Machine-learning estimates, not calculations

estimated HSE06 hybrid DFT predicts that interstitial F next to interstitial Ni in hexagonal La2O3 (space group P-3m1) (remark: shallow levels aren't counted) has an ε(-/2-) − Ev of 5.11 eV. ML-predicted HSE06 hybrid DFT gives a complex of a S dopant on an As site and a C dopant on a Ga site in zinc-blende gallium(III) arsenide a pair binding energy (isolated defects minus complex) for C(Ga) (q = -1) + S(As) (q = +1) ⇌ (C(Ga)-S(As)) (q = 0) of 1.11 eV. estimated HSE06 hybrid DFT predicts that In on Hf's site next to interstitial Fe in monoclinic HfO2 (space group P21/c) (remark: shallow levels aren't counted) has an ε(0/-) − Ev of 3.91 eV. surrogate HSE06 hybrid DFT predicts that a complex of the Na interstitial and the Cl interstitial in diamond cubic silicon has a pair binding energy (isolated defects minus complex) for Cl(i) (q = +1) + Na(i) (q = +1) ⇌ (Cl(i)-Na(i)) (q = +2) of -0.06 eV. ML-predicted HSE06 hybrid DFT gives a complex of a W dopant on an In site and a Ti dopant on an In site in bixbyite indium(III) oxide (space group Ia-3) a pair binding energy (isolated defects minus complex) for EF = Ev + Eg/2 of -0.75 eV. estimated HSE06 hybrid DFT gives a complex of the Fe interstitial and a P dopant on a Te site in cubic cadmium telluride a pair binding energy (isolated defects minus complex) for n-type limit, EF = Ec of 0.25 eV. ML-HSE06 hybrid DFT predicts that Y on Ga's site next to interstitial Co in wurtzite GaN (space group P63mc) (remark: shallow levels aren't counted) has an Ec − ε(3+/2+) of 3.08 eV. ML-r2SCAN meta-GGA gives Ru migration by the interstitial mechanism in BN (space group P63/mmc) (hexagonal, charge +1) a migration barrier of 0.42 eV. ML-predicted HSE06 hybrid DFT gives a complex of the Mn interstitial and a Si dopant on an Al site in zinc-blende aluminum arsenide (space group F-43m) (remark: shallow levels aren't counted) an ε(2+/+) − Ev of 1.05 eV. surrogate HSE06 hybrid DFT gives a complex of a K dopant on a Si site and an Al dopant on a Si site in β-silicon nitride a pair binding energy (isolated defects minus complex) for Al(Si) (q = -1) + K(Si) (q = -3) ⇌ (Al(Si)-K(Si)) (q = -4) of -1.59 eV. estimated HSE06 hybrid DFT gives a complex of a Ga dopant on an O site and an As dopant on an O site in low quartz (silicon dioxide) a pair binding energy (isolated defects minus complex) for p-type limit, EF = Ev of -0.51 eV. estimated r2SCAN meta-GGA predicts that H interstitial migration in stannous oxide (space group P4/nmm) (tetragonal, q=-1) has a migration barrier of 0.48 eV. ML-predicted HSE06 hybrid DFT gives a complex of a Se dopant on a P site and a Ca dopant on an In site in zinc-blende indium(III) phosphide (space group F-43m) a pair binding energy (isolated defects minus complex) for Ca(In) (q = -1) + Se(P) (q = +1) ⇌ (Ca(In)-Se(P)) (q = 0) of 0.55 eV. ML-estimated HSE06 hybrid DFT predicts that interstitial Cu next to interstitial H in monoclinic ZrO2 (space group P21/c) (remark: shallow levels aren't counted) has an ε(3+/2+) − Ev of 2.08 eV. estimated HSE06 hybrid DFT gives Ag on C's site next to interstitial Si in 4H-SiC (space group P63mc) a pair binding energy (isolated defects minus complex) for neutral pair from neutral constituents of 4.56 eV. ML-estimated r2SCAN meta-GGA predicts that Be interstitial migration in yttrium oxyfluoride (space group R-3m) (rhombohedral, q=+2) has a migration barrier of 1.13 eV. ML-estimated HSE06 hybrid DFT predicts that a complex of a Hf dopant on a Zn site and a Be dopant on an In site in IGZO (space group P2/m) (ordered alloy phase) has a pair binding energy (isolated defects minus complex) for Be(In) (q = -1) + Hf(Zn) (q = +2) ⇌ (Be(In)-Hf(Zn)) (q = +1) of 0.86 eV. estimated HSE06 hybrid DFT predicts that a complex of a W dopant on a Si site and an I dopant on an O site in sinoite (disilicon dinitride oxide) has a pair binding energy (isolated defects minus complex) for neutral pair from neutral constituents of 2.05 eV. ML-predicted r2SCAN meta-GGA predicts that Mo interstitial migration in gallium(III) phosphide (space group F-43m) (zinc-blende, q=+3) has a migration barrier of 1.8 eV. surrogate r2SCAN meta-GGA gives migration of the N(O)–v(O) pair in germania (space group P4_2/mnm) (rutile, q=-1) a migration barrier of 3.61 eV. ML-estimated r2SCAN meta-GGA gives migration of the P(O)–v(O) pair in aluminum oxide (space group C2/m) (θ-phase, q=+3) a migration barrier of 2.51 eV. estimated HSE06 hybrid DFT predicts that W on Hf's site next to interstitial N in HfSiO4 (space group I41/amd) has a pair binding energy (isolated defects minus complex) for n-type limit, EF = Ec of -1.26 eV. ML-HSE06 hybrid DFT predicts that a complex of the Cu interstitial and a Br dopant on a S site in 2H-tungsten disulphide (space group P6_3/mmc) has a pair binding energy (isolated defects minus complex) for EF = Ev + Eg/2 of -0.5 eV. ML-HSE06 hybrid DFT gives O on N's site next to interstitial Ni in wurtzite AlN (space group P63mc) a pair binding energy (isolated defects minus complex) for O(N) (q = +1) + Ni(i) (q = +1) ⇌ (O(N)-Ni(i)) (q = +2) of -0.7 eV.